Machine-learning estimates, not calculations

Q: What does ML-estimated r2SCAN+rVV10 give for a film of cubic cobalt monosilicide (110) on cubic PdCu3(110)?
A: The separation work is 3.38 J/m².

Q: What does ML-estimated r2SCAN+rVV10 give for P63/mmc Tc(10-11) on Cmcm ZrSi(010)?
A: The separation work is 4.95 J/m².

Task: estimate the ML-estimated r2SCAN+rVV10 result for a film of orthorhombic Ti9Se2(100) on tetragonal MnIr(110).
Answer: separation work 4.53 J/m²

Task: estimate the ML-estimated r2SCAN+rVV10 result for a film of L10 NbIr(110) on orthorhombic BaPd(010).
Answer: separation work 1.97 J/m²

Task: estimate the ML-estimated r2SCAN+rVV10 result for a film of CsCl-type PrHg(110) on tantalum nitride (10-11) [P-6m2].
Answer: separation work 2.87 J/m²

Task: estimate the ML-estimated r2SCAN+rVV10 result for Fm-3m ZrO2(111) on Immm Na2PtO2(001).
Answer: separation work 0.71 J/m²

Q: What does ML-estimated r2SCAN+rVV10 give for the lithium carbonate (001)/Pt3Sn(111) interface (remark: this method failed a lab check: a work of adhesion's change between two substrates)?
A: The ideal work of separation (W_sep) is 0.45 J/m².

Task: estimate the ML-estimated r2SCAN+rVV10 result for the lanthanum scandate (010)/iridium(111) interface (remark: this method failed a lab check: a work of adhesion's change between two substrates).
Answer: ideal work of separation (W_sep) 1.5 J/m²

Task: estimate the ML-estimated r2SCAN+rVV10 result for Pm-3m LiTl(100) on R-3 BaSnF6(10-10) (remark: this method failed a lab check: work of separation).
Answer: separation work 1.3 J/m²

Task: estimate the ML-estimated r2SCAN+rVV10 result for a film of cubic scandium monosulfide (100) on monoclinic strontium pyroborate (001) (remark: this method failed a lab check: work of separation).
Answer: separation work 0.79 J/m²

Task: estimate the ML-estimated r2SCAN+rVV10 result for a film of orthorhombic YGe3(021) on orthorhombic copper monotelluride (001).
Answer: separation work 0.41 J/m²

Task: estimate the ML-estimated r2SCAN+rVV10 result for the calcium oxide (001)/ruthenium aluminide (110) interface (remark: this method failed a lab check: a work of adhesion's change between two substrates).
Answer: ideal work of separation (W_sep) 1.06 J/m²

Q: What does ML-estimated r2SCAN+rVV10 give for Pm-3m Ti3InN(100) on Pm-3m BaZrO3(100) (remark: this method failed a lab check: work of separation)?
A: The separation work is 3.18 J/m².

Q: What does ML-estimated r2SCAN+rVV10 give for a film of tetragonal pentatungsten trisilicide (110) on WC-type molybdenum phosphide (10-10)?
A: The separation work is 3.38 J/m².

Q: What does ML-estimated r2SCAN+rVV10 give for a film of η′-Cu6Sn5(001) on tetragonal PdHg(101)?
A: The separation work is 1.86 J/m².

Q: What does ML-estimated r2SCAN+rVV10 give for P-3m1 BaMg2P2(0001) on R-3 YI3(0001)?
A: The separation work is 0.27 J/m².